Machine-learning estimates, not calculations

Compound  Case  Method  Migration barrier [eV]
rutile TiO2  migration of the Ba_Ti–v_Ti pair, 6- charge state  surrogate HSE06  2.12
diamond-cubic C  W_i diffusion, 2+ charge state  estimated HSE06  3.55
zinc-blende ZnTe  Ag_i diffusion, 2+ charge state  ML-r2SCAN  0.43
monoclinic HfO2  interstitial vanadium diffusion, 5+ charge state  ML-estimated r2SCAN  2.14